formula  space group  case  theory  remark  result
CBi (0001) surface  P-3, no. 147  -  ML-r2SCAN+rVV10  -  surface energy 0.2 J/m2
sodium chloride (110) covered by antimony(0001)  -  -  ML-r2SCAN+rVV10  this method failed a lab check  work of separation 0.2 J/m²
Dy5Mg28TeIr3 (01-18) surface  R-3m, no. 166  -  ML-r²SCAN  -  work function 3.5 eV
crystalline MoOs on amorphous HfSiO4  -  -  ML-r²SCAN  a learned potential made the glass; this method failed a lab check  effective work function 4.5 eV
CaRhZn2Ga (1 0 0) surface  Imm2, no. 44  -  ML-r²SCAN  -  adsorption energy of O by r2SCAN -1.2 eV
YSc2N3  P-3m1  interstitial H  ML-HSE06  further charges may be stable  transition level above valence band (+1/0) 0.9 eV
film of SiO0.8N0.8 on ML tungsten disulfide  -  -  ML-r2SCAN with hybrid band edges  a learned potential made the glass; this method failed a lab check  electron barrier 2.1 eV
β-Al0.5In0.25Ga1.25O3/β-Al1.5Ga0.5O3 on β-Ga2O3(010)  -  -  an ML model of a dielectric-dependent hybrid+SOC  this method failed a lab check  hole barrier from the first layer into the second 0.2 eV